Machine-learning estimates, not calculations

estimated r²SCAN+rVV10 predicts that cubic GaSb(100) grown on orthorhombic Zn2SnO4(001) [spinel (100)] has a work of separation (WoS) of 1.48 J/m^2.
estimated r²SCAN+rVV10 predicts that trigonal Ta2C(0001) grown on orthorhombic ZnSiN2(010) (remark: this method failed a lab check: work of separation) has a work of separation (WoS) of 3.41 J/m^2.